ML estimates for possibly hypothetical materials.

Within ML-DFT (r2SCAN), Rh3Tl2S2(0001) (space group No. 166) is found to have a surface energy γ of 0.54 J m⁻².